Estimates, from a fitted model

# ML-estimated band gap [electron-volts]; ML-estimated mean atomic volume [Å³]; ML-estimated compression modulus [gigapascals]; ML-estimated formation enthalpy [eV/atom]; ML-estimated Young's modulus [GPa]
Ba3La2(PS4)4 = 3.6 25.3 35 -1.43 43.6
B0.4Cl0.6 = 5.0 23.5 7.8 -0.83 11.1
Rb7GeTa3W3O22 = 3.6 15.46 77 -2.53 109
Ir3K4Se15 = 1.4 26.1 27 -0.61 37.4
NbInNi2O6 = 2.6 10.94 180 -1.98 203
Gd4N2S3 = 2.2 21.4 76 -2.17 100
P0.95Ge0.05 = 1.2 21.6 27 -0.03 50.1
Cu2InNb4NdO15 = 2.0 11.99 150 -2.53 172
RbAlSe2 (I4/mcm) = 3.5 30.4 20 -1.37 25.0
Cu0.32Bi2Se0.75Li2.25 = 0.45 23.2 36 -0.58 42.0
SbSI0.97Br0.03 = 1.9 29.5 20 -0.32 27.0
NaPSe2 = 2.1 25.0 21 -0.60 28.5
V2MnO7 = 1.6 13.73 52 -2.18 82
Ru0.9Ir0.1Se2 = 0.79 17.50 150 -0.55 224
RhLi3O3 = 2.1 9.30 90 -1.74 120
Cs2Hg6S6.58Se0.42 = 1.5 27.8 35 -0.53 33.7
BaSb2F12 = 6.8 15.03 22 -2.80 37.0
ordered Na0.5Li0.5AsSe2 = 1.5 23.9 23 -0.62 31.7
ZnTlLiS3 = 2.3 22.1 44 -0.80 47.4
Ga4SiC4 = 2.0 12.40 150 0.07 240
Sb2Se2.4S0.6 = 1.2 26.5 30 -0.26 36.3
CsPbBr2.73Cl0.27 = 2.4 38.5 16 -1.44 19.3
Zn1.1Ga1.8Ge0.1O3.68S0.32 = 4.1 13.24 130 -2.07 127
Ba3Y2P4S15.85Se0.15 = 3.3 24.7 33 -1.39 43.5